Machine-learning estimates, not calculations

Pm-3n Nb3Sn(110) on Cmcm TiSi2(010) was studied in ML-r2SCAN+rVV10, where its interfacial work of separation equals 4.8 J/m^2.

tetragonal TiAlN<sub>2</sub> (001) [rock salt (100)]/tetragonal BaCu<sub>2</sub>O<sub>2</sub> (001) was studied in ML-r2SCAN+rVV10 (remark: this method failed a lab check: work of separation), where its interfacial work of separation equals 1.9 J/m^2.

Within ML-r2SCAN+rVV10, I41/amd Sn(100) on Fm-3m Rb2Se(110) (remark: this method failed a lab check: work of separation) is found to have an interfacial work of separation of 0.5 J/m^2.

I4/mmm MoSi2(001) on P4/mmm K2PdCl4(111) was studied in ML-r2SCAN+rVV10 (remark: this method failed a lab check: work of separation), where its interfacial work of separation equals 1 J/m^2.

L12 Ni<sub>3</sub>Si (110)/D03 Fe<sub>3</sub>Si (110) was studied in ML-r2SCAN+rVV10, where its interfacial work of separation equals 4.6 J/m^2.

Within ML-r2SCAN+rVV10, Fm-3m MgO(100) on I-42d AgInSe2(110) is found to have an interfacial work of separation of 0.3 J/m^2.

Within ML-r2SCAN+rVV10, I4/mmm TiH2(101) on Pnma NiSi(011) is found to have an interfacial work of separation of 2.4 J/m^2.

P63/mmc Nb4AlC3(0001) on Fd-3m HfMo2(110) was studied in ML-r2SCAN+rVV10, where its interfacial work of separation equals 4.5 J/m^2.

Within ML-r2SCAN+rVV10, tetragonal CoSn<sub>2</sub> (101)/monoclinic Ta<sub>6</sub>S (10-1) is found to have an interfacial work of separation of 2.8 J/m^2.

Cmc21 Sr2Nb2O7(010) on P-3m1 BaMg2As2(0001) was studied in ML-r2SCAN+rVV10, where its interfacial work of separation equals 1 J/m^2.

Within ML-r2SCAN+rVV10, zinc-blende AlSb (111)B/trigonal CaI<sub>2</sub> (0001) is found to have an interfacial work of separation of 0.2 J/m^2.

Within ML-r2SCAN+rVV10, P4/mcc TaTe4(100) on C2/m Pt3Si(11-1) is found to have an interfacial work of separation of 1.3 J/m^2.

Within ML-r2SCAN+rVV10, monoclinic Hf<sub>2</sub>Te (001)/hexagonal YGa<sub>2</sub> (0001) is found to have an interfacial work of separation of 1.6 J/m^2.

Cmcm ScSi(001) on Fm-3m Co2MnGa(100) was studied in ML-r2SCAN+rVV10, where its interfacial work of separation equals 3.7 J/m^2.

Pm-3m VRh3(100) on Pm-3m PrMg(100) was studied in ML-r2SCAN+rVV10, where its interfacial work of separation equals 4 J/m^2.

Within ML-r2SCAN+rVV10, tetragonal Sn (110)/rhombohedral MoS<sub>2</sub> (0001) (remark: this method failed a lab check: work of separation) is found to have an interfacial work of separation of 0.4 J/m^2.

Cd (0001) on a C (001) (diamond type) substrate was studied in ML-r2SCAN+rVV10 (remark: this method failed its lab check), where its interfacial work of separation equals 1.3 J/m^2.

Within ML-r2SCAN+rVV10, P63/mmc Hf3Al3C5(0001) on P63/mmc TaS2(0001) is found to have an interfacial work of separation of 3.2 J/m^2.

Within ML-r2SCAN+rVV10, Sc (0001) on a B-type pentoxide-structured Nb<sub>2</sub>O<sub>5</sub> (111) substrate (remark: this method failed a lab check: a work of adhesion's change between two substrates) is found to have an interfacial work of separation of 3.6 J/m^2.

Pt<sub>3</sub>Sn (111) on an orthorhombic perovskite-structured YAlO<sub>3</sub> (010) substrate was studied in ML-r2SCAN+rVV10 (remark: this method failed a lab check: a work of adhesion's change between two substrates), where its interfacial work of separation equals 2.2 J/m^2.

Within ML-r2SCAN+rVV10, rhombohedral Ni<sub>3</sub>C (10-14)/orthorhombic Ag<sub>2</sub>SO<sub>4</sub> (011) (remark: this method failed a lab check: work of separation) is found to have an interfacial work of separation of 2.1 J/m^2.

tetragonal CoGa<sub>3</sub> (100)/α-Ti<sub>3</sub>SiC<sub>2</sub> (10-12) was studied in ML-r2SCAN+rVV10, where its interfacial work of separation equals 2.6 J/m^2.

tetragonal CoSn<sub>2</sub> (110)/half-Heusler YPtSb (110) was studied in ML-r2SCAN+rVV10 (remark: this method failed a lab check: work of separation), where its interfacial work of separation equals 1.7 J/m^2.

Within ML-r2SCAN+rVV10, cubic ScPd<sub>3</sub> (111)/cubic ZrO<sub>2</sub> (111) (remark: this method failed a lab check: work of separation) is found to have an interfacial work of separation of 1.4 J/m^2.

Pm-3m SrHg(100) on P63/mmc Mg(0001) was studied in ML-r2SCAN+rVV10, where its interfacial work of separation equals 1.5 J/m^2.

Within ML-r2SCAN+rVV10, anti-ThCr2Si2-type Gd<sub>2</sub>BiO<sub>2</sub> (101)/rhombohedral Pd<sub>20</sub>Te<sub>7</sub> (11-20) is found to have an interfacial work of separation of 1.5 J/m^2.

Within ML-r2SCAN+rVV10, Fm-3m Au(100) on Fm-3m Fe3Al(100) is found to have an interfacial work of separation of 3.9 J/m^2.

B2 ErMg (100)/trigonal CaI<sub>2</sub> (0001) was studied in ML-r2SCAN+rVV10 (remark: this method failed a lab check: work of separation), where its interfacial work of separation equals 0.5 J/m^2.

Within ML-r2SCAN+rVV10, tetragonal V<sub>8</sub>N (110)/cubic TiN (100) is found to have an interfacial work of separation of 4 J/m^2.

Within ML-r2SCAN+rVV10, hexagonal Y<sub>5</sub>Ge<sub>3</sub> (10-10)/cubic TaN (100) is found to have an interfacial work of separation of 2.1 J/m^2.

tetragonal ZnSnAs<sub>2</sub> (110)/cubic CdS (110) was studied in ML-r2SCAN+rVV10, where its interfacial work of separation equals 1.3 J/m^2.

Within ML-r2SCAN+rVV10, Ce (111) on a ζ-Fe2N-structured W<sub>2</sub>C (101) substrate (remark: this method has passed no lab check, and failed one on pairs that react) is found to have an interfacial work of separation of 4 J/m^2.